Approximate values from a learned model (not calculations).

| Compound | Theory | Valence offset (film less substrate) [eV] |
|---|---|---|
| P-3m1 MgBr2(0001) on R-3m NaInSe2(11-20), fit 2 | ML-r²SCAN+rVV10 with HSE06 band edges | -2.30 |
| Fm-3m CaTe(100) on P4/ncc Sr3SiO5(101) | ML-r²SCAN+rVV10 with HSE06 band edges | 2.21 |
| tetragonal silver pertechnetate (001) covered by tetragonal lutetium orthovanadate (100) | ML-r²SCAN+rVV10 with HSE06 band edges | -0.39 |
| cubic YNiBi (110) covered by rhombohedral rhodium trifluoride (11-20) | ML-r²SCAN+rVV10 with HSE06 band edges | -1.76 |
| ZrW₂O₆ (100) (C2/c) covered by trigonal germanium dioxide (10-10) | ML-r²SCAN+rVV10 with HSE06 band edges | -3.55 |
| F-43m AlAs(110) on R-3m Ca2Pt3O8(0001) | ML-r²SCAN+rVV10 with HSE06 band edges | -0.18 |
| P63/mmc InGaO3(0001) on Fm-3m K2Pt(111) | ML-r²SCAN+rVV10 with HSE06 band edges | -3.50 |
| rhombohedral strontium cyanamide (01-12) covered by cubic gallium phosphide (110) | ML-r²SCAN+rVV10 with HSE06 band edges | 2.08 |
| orthorhombic LaOS (201) covered by tetragonal bismuth oxychloride (001) | ML-r²SCAN+rVV10 with HSE06 band edges | -3.25 |
| hexagonal molybdenum diselenide (0001) covered by monoclinic gallium oxide (100), coincidence cell 2 | ML-r²SCAN+rVV10 with HSE06 band edges | -2.62 |
| monoclinic gallium oxide (100) covered by trigonal BaMg₂As₂ (0001) | ML-r²SCAN+rVV10 with HSE06 band edges | 3.55 |
| C2/c Ta2O5(111) on Fm-3m BaF2(110), fit 2 | ML-r²SCAN+rVV10 with HSE06 band edges | 1.97 |
| tetragonal Ca₃BN₃ (110) covered by orthorhombic iron diphosphide (010) | ML-r²SCAN+rVV10 with HSE06 band edges | -0.69 |
| hexagonal beryllium oxide (11-20) covered by cubic chromium nitride (100) | ML-r²SCAN+rVV10 with HSE06 band edges | 3.38 |
| hexagonal indium nitride (0001)A covered by orthorhombic RbO (011) | ML-r²SCAN+rVV10 with HSE06 band edges | -0.05 |
| Pm-3m ScF3(110) on Fd-3m La2Hf2O7(110) | ML-r²SCAN+rVV10 with HSE06 band edges | -3.34 |